Neural-network predictions for possibly hypothetical materials (not first-principles results):

formula & symmetry & method & formation energy per atom [eV atom⁻¹] \\
\hline
Zn₄Bi₂Te₂S₅ & No. 166 & ML-r2SCAN+rVV10 & -0.56 \\
SrCaAu₂Sb₂ & No. 194 & ML-r2SCAN+rVV10 & -0.95 \\
Ti₂N₂Po & No. 11 & ML-r²SCAN & -1.38 \\
Ti₂CrB₆ & No. 55 & ML-r²SCAN & -0.82 \\
Hf₂Fe₂₁B₆ & No. 225 & ML-r²SCAN & -0.16 \\
Na₃HgBiO & No. 63 & ML-r²SCAN & -0.81 \\
Ti₁₁O₁₈ & No. 1 & ML-r2SCAN+U & -3.20 \\
CaBi₂O & No. 164 & ML-r²SCAN & -1.34 \\
Mn2AuInSn2O12 & P-1 & ML-r2SCAN+U & -1.51 \\
TlKGaBi & No. 11 & ML-r2SCAN+rVV10 & -0.22 \\
Lu₂ZrN₃ & No. 164 & ML-r²SCAN & -2.04 \\
Ca₃TeSe₂ & No. 36 & ML-r²SCAN & -2.00 \\
CrRhScSe4 & Cm & ML-r²SCAN & -1.07 \\
MgHgS₂ & No. 115 & ML-HSE06 & -0.91 \\
RbKSe & No. 62 & ML-r²SCAN & -1.31 \\
Mg₉Zr₃MoW₃N₁₇ & No. 11 & ML-r2SCAN+rVV10 & -1.21 \\